## CrAlCl₄ [#112]
ML-r2SCAN meta-GGA results
highest longitudinal-optic (LO) polar mode frequency: 499 cm^-1

## C₁₀H₁₆O [#4]
ML-r2SCAN meta-GGA results
highest longitudinal-optic (LO) polar mode frequency: 3257 cm^-1

## DyVO₄ [#60]
ML-r2SCAN+U and HSE06 results
highest longitudinal-optic (LO) polar mode frequency: 964 cm^-1

## Rb2GeSe4 [C2/m]
ML-r2SCAN+rVV10 and r2SCAN results
highest longitudinal-optic (LO) polar mode frequency: 336 cm^-1

## ordered Hf₀.₇₅Zr₀.₂₅Sn₂O₆ [#136]
ML-r2SCAN meta-GGA results
highest longitudinal-optic (LO) polar mode frequency: 767 cm^-1

## TlAl(BO₃)₂ [#1]
ML-r2SCAN meta-GGA results
highest longitudinal-optic (LO) polar mode frequency: 1396 cm^-1

## Na₃Dy₃TeS₆ [#8]
ML-r2SCAN and r2SCAN+rVV10 results
highest longitudinal-optic (LO) polar mode frequency: 322 cm^-1

## Zn₃Cu₂Fe₂O₅S₂ [#139]
ML-r2SCAN and PBEsol+U results
highest longitudinal-optic (LO) polar mode frequency: 700 cm^-1

## Ca₃CoTa₂O₉ [#164]
ML-r2SCAN+U and HSE06 results
highest longitudinal-optic (LO) polar mode frequency: 863 cm^-1

## GaPSe₃S [#1]
ML-r2SCAN and r2SCAN+rVV10 results
highest longitudinal-optic (LO) polar mode frequency: 521 cm^-1

## RbVI₃ [#194]
ML-r2SCAN+U+rVV10 and HSE06 results
highest longitudinal-optic (LO) polar mode frequency: 215 cm^-1

## BeAl₂VO₆ [#14]
ML-r2SCAN and HSE06 results
highest longitudinal-optic (LO) polar mode frequency: 969 cm^-1

## Ba₂RuO₄ [#65]
ML-r2SCAN+U and HSE06 results
highest longitudinal-optic (LO) polar mode frequency: 696 cm^-1

## SrAl₂SiO₃As₂ [#19]
ML-r2SCAN meta-GGA results
highest longitudinal-optic (LO) polar mode frequency: 926 cm^-1

## CaSbIO7 [Cmmm]
ML-r2SCAN+U and HSE06 results
highest longitudinal-optic (LO) polar mode frequency: 855 cm^-1

## KLaSiO₄ [#4]
ML-r2SCAN and r2SCAN+rVV10 results
highest longitudinal-optic (LO) polar mode frequency: 1036 cm^-1

## MgSnAsP [#9]
ML-r2SCAN meta-GGA results
highest longitudinal-optic (LO) polar mode frequency: 370 cm^-1

## BaAg₂ZrS₄ [#23]
ML-r2SCAN and r2SCAN+rVV10 results
highest longitudinal-optic (LO) polar mode frequency: 385 cm^-1

## AlNbO₄ [#30]
ML-r2SCAN meta-GGA results
highest longitudinal-optic (LO) polar mode frequency: 906 cm^-1

## K₂Li₆CeHfO₈ [#38]
ML-r2SCAN meta-GGA results
highest longitudinal-optic (LO) polar mode frequency: 738 cm^-1

## Ti2Al5Si3Ag5O20 [P21]
ML-r2SCAN meta-GGA results
highest longitudinal-optic (LO) polar mode frequency: 1111 cm^-1

## ZnBeS₂ [#33]
ML-r2SCAN meta-GGA results
highest longitudinal-optic (LO) polar mode frequency: 600 cm^-1

## Li₄YSc₃Cd₈Te₁₆ [#164]
ML-r2SCAN+rVV10 and r2SCAN results
highest longitudinal-optic (LO) polar mode frequency: 288 cm^-1

## Rh₂SiSe₅ [#10]
ML-r2SCAN+rVV10 and r2SCAN results
highest longitudinal-optic (LO) polar mode frequency: 438 cm^-1

## LiCaHfAgSe4 [I222]
ML-r2SCAN and r2SCAN+rVV10 results
highest longitudinal-optic (LO) polar mode frequency: 311 cm^-1

## In₃P₃H₄O₁₁ [#63]
ML-r2SCAN and HSE06 results
highest longitudinal-optic (LO) polar mode frequency: 3014 cm^-1

## Hg₂PF [#33]
ML-r2SCAN meta-GGA results
highest longitudinal-optic (LO) polar mode frequency: 448 cm^-1

## Na₇Nb₃O₁₁ [#12]
ML-r2SCAN meta-GGA results
highest longitudinal-optic (LO) polar mode frequency: 802 cm^-1

## CeHf₇O₁₆ [#1]
ML-r2SCAN meta-GGA results
highest longitudinal-optic (LO) polar mode frequency: 760 cm^-1

## Cs₃Gd₄Y₃Mn₃Mo₆O₃₆ [#13]
ML-r2SCAN meta-GGA results
highest longitudinal-optic (LO) polar mode frequency: 964 cm^-1

## KGe3P3 [C2/m]
ML-r2SCAN and r2SCAN+rVV10 results
highest longitudinal-optic (LO) polar mode frequency: 388 cm^-1

## U3O7F [Amm2]
ML-r2SCAN+U and HSE06 results
highest longitudinal-optic (LO) polar mode frequency: 836 cm^-1